Rough figures, taken from calculations and perturbed at random

Compound, System, Functional, E_B (neutral) [eV]
ZB GaAs, Se in place of one As atom next to a H interstitial, approximate HSE06, 1.78